Rough figures, taken from calculations and perturbed at random.

In approximate hybrid DFT (HSE06), the energy of segregation to the interface from within Si0.5Ge0.5 associated with interstitial oxygen at the interface of Si0.5Ge0.5 grown on (001)-oriented germanium (1.55×10¹⁴ atoms/cm²) (remark: the alloy is an ordered stand-in) is about 0.0 eV.
The approximate r²SCAN (VASP, unrelaxed, spin orbit: False) functional places the E_seg relative to the bulk for Sb for Si in plane 2 (site 2, with 4 Si as neighbours) at a contact of amorphous Ti0.33Si0.67 on Si, sample 4 at about -0.54 eV.
For migration of the K interstitial in ordered zinc-blende In0.5Ga0.5As (charge state +1), the approximate hybrid DFT (HSE06) migration energy (Em) for three-dimensional transport is 1.2 eV.
Method: approximate hybrid DFT (HSE06); property: migration energy barrier Em parallel to the (1 0 0) plane; structure: Cu migration by the interstitial mechanism in HfO2 (P21/c, monoclinic, charge +1); value: about 1.98 eV.
Question: For a Sn–N defect pair (Sn_Ga–N_O) in InGaZnO4 (P2/m, atomically ordered alloy), what is the binding energy Eb (isolated defects minus complex) for (N_O–Sn_Ga)^{+} from N_O^{0} + Sn_Ga^{+} in approximate DFT (r2SCAN)? Answer: about -0.25 eV.
